Approximate values from a learned model for known or invented materials

LaRhIn11 (#12)
functional: ML-r²SCAN
Drude plasma frequency: 4.7 eV

Nb6InAl (Pm-3)
functional: ML-r²SCAN
Drude plasma frequency: 4.0 eV